According to ML-r2SCAN shifted to the HSE06 gap, LiFr3Mo2O8 (P6_3mc) has a real refractive index (589 nm) of 1.8.
At the ML-r²SCAN level, YTi8NiAg2 (P-31m) shows a site magnetic moment (max.) of 0.6 μB.
At the ML-r2SCAN + spin-orbit coupling level, Li3Sc2Ni3TeO12 (Cm) shows a CB spin splitting of 0 meV.
At the ML-r2SCAN+U and HSE06 level, BaFeMoO6 (P312) shows a refractive index n of 2.3.
At the ML-r2SCAN+rVV10 level, Ho6ReO12 (P6_3/mmc) shows a Young's modulus of 185 GPa.
At the ML-GGA-PBEsol level, Mn4PtC3 (P6_3/mmc) shows a density of states at the Fermi level of 0.51 per eV per atom.
According to ML-r²SCAN, Li3TaO3 (R-3) has an estimated smallest direct gap of 1.4 eV.
According to ML-r²SCAN, BaCr2Tc4P3N (Immm) has a root mean square (RMS) electron velocity on the Fermi surface of 2.6 ×10⁵ m/s.
According to ML-r²SCAN, Ba15Ga2Cu2 (Cm) has an ε2 at 633 nm of 10.
At the ML-GW (G₀W₀@r2SCAN) level, PdSiS3 (C2/m) shows an estimated lowest direct bandgap including spin-orbit interaction of 2.8 eV.
According to ML-r²SCAN, CoRh9Si2 (P4/mmm) has a R(550 nm) of 68 %.
At the ML-r²SCAN level, Sc2Mn2Sb2N (C2/m) shows a maximum integrated spin magnetization within an atomic sphere of 3.3 μB.
At the ML-r2SCAN+U and HSE06 level, Cu3Co4V6O24 (P1) shows a maximum e33 over all directions of 0.2 C m⁻².
According to ML-r2SCAN+U+rVV10, Al2CrBr8 (Pca2_1) has an electron effective mass for density of states calculations of 12 m0.
According to ML-r2SCAN+rVV10 shifted to the HSE06 gap, Ta6H9SN4O5 (P-1) has a static refractive index n(0) of 2.6.
According to ML-r²SCAN, CaTe2O6 (Cmcm) has a Debye temp. (from avg. phonon frequency) of 684 K.
According to ML-r²SCAN, Cs3In9FeSb4Au7 (I4mm) has a width of the hyperbolic frequency range of 0.00 eV.
At the ML-r²SCAN level, Sm2Pd2Bi (P4/mbm) shows a N(EF) with SOC of 0.56 per eV per atom.
According to ML-r²SCAN, Y6SeO12 (R-3) has an αh of 6.
At the ML-r2SCAN+rVV10 level, Ba3BiP (Pnma) (at 300 K) shows a median lifetime of heat-carrying phonons of 5 ps.
At the ML-r²SCAN level, MgRhZn (Imma) shows a volume-normalised absorption cross-section of a small spherical particle in water over 700–1350 nm of 5.7 μm²/μm³.
According to ML-r2SCAN+rVV10, rhombohedral Al2O3 (0001) covered by MgO (100) has a closest atomic contact across the interface of 1.8 Å.
According to ML-r²SCAN, ZrCoIrZn (I-4m2) has an interband imaginary permittivity ε″ at 2 eV of 23.
At the ML-r²SCAN level, Bi2Cu3Zn3 (Pmmm) shows a second-order elastic constant C33 of 91 GPa.